Estimated by a model fitted to DFT

We ran ML-predicted HSE06 on H at an interstitial site immediately neighbouring the Ba_Al substitutional defect in wurtzite AlN (space group P63mc) and found that its energy released by the reaction Ba_Al(+1) + H_i(+1) → Ba_Al–H_i(+2) is 0.77 eV.